Rough figures, taken from calculations and perturbed at random

approximate HSE predicts that the Cu-Al pair (Cu(i)–Al(Hf)) in monoclinic HfO2 in P2_1/c, No. 14 has a complex binding energy (Al(Hf)⁻ + Cu(i)⁻ ⇌ (Al(Hf)–Cu(i))²⁻, positive = bound) of -0.12 eV.
approximate HSE predicts that As on Si's site next to As on Si's site in diamond cubic Si in Fd-3m has a complex binding energy (As(Si)⁺ + As(Si)⁺ + 2 e⁻ ⇌ (As(Si)–As(Si))⁰, positive = bound) of -0.14 eV.
approximate HSE gives Si on Al's site next to interstitial H in alpha-Al2O3 in R-3c (remark: Si_Al–H_i(-2) has rearranged away from the named sites) a complex binding energy (Si(Al)⁻ + H(i)⁻ ⇌ (Si(Al)–H(i))²⁻, positive = bound) of 1.73 eV.